Surrogate-model predictions

[ML-estimated HSE06] monoclinic HfO2, vacant hafnium site beside boron substituting for hafnium: binding energy (positive if they attract) (B_Hf(-1) + v_Hf(-4) → B_Hf–v_Hf(-5)) = 0.41 eV
[ML-HSE06] hexagonal BN, Mg on B's site next to interstitial Fe: binding energy (positive if they attract) (Mg_B(-1) + Fe_i(+1) → Mg_B–Fe_i(0)) = 2.22 eV
[ML-estimated HSE06] 3C-SiC (F-43m), Be at a Si site next to Ga substituting for C: pair binding energy (Be_Si(-1) + Ga_C(0) → Be_Si–Ga_C(-1)) = 2.12 eV
[ML-estimated HSE06] gallium nitride (GaN), interstitial Ga paired with vanadium in an interstitial position: binding energy Eb (positive = bound) for Gaᵢ⁺ + vanadiumᵢ⁰ ⇌ (Gaᵢ-vanadiumᵢ)⁺ = 1.53 eV